# A fitted model's guesses for possibly hypothetical materials (not first-principles results)

trigonal MgCoIO6 in P-31c / ML-r²SCAN / hole mass 8 m_e
triclinic C13H17N7O in P-1 / ML-r2SCAN+rVV10 / hole mass 9 m_e
Sr2MoWN4O2 in Pmc21 / ML-r²SCAN / hole mass 1.2 m_e
LiCrGeO4 in Imma / ML-r2SCAN+U / hole mass 5 m_e
triclinic C14H14O2As3 in P-1 / ML-r2SCAN+rVV10 / hole mass 6 m_e
trigonal ZrPdF6 in P-31c / ML-r²SCAN / hole mass 29 m_e
KCoMnTe2 in Cc / ML-r²SCAN / hole mass 1.7 m_e
triclinic C16H12Ca3N2O16 in P-1 / ML-r2SCAN+rVV10 / hole mass 14 m_e
MnGaSbO6 in P42nm / ML-r2SCAN+U / hole mass 1.8 m_e
orthorhombic YTiBaS4 in Imma / ML-r²SCAN / hole mass 6 m_e
orthorhombic TiBiNaO4 in Pca2_1 / ML-r2SCAN+rVV10 / hole mass 2.2 m_e
AuTeO3 in P-1 / ML-r2SCAN+rVV10 / hole mass 1.8 m_e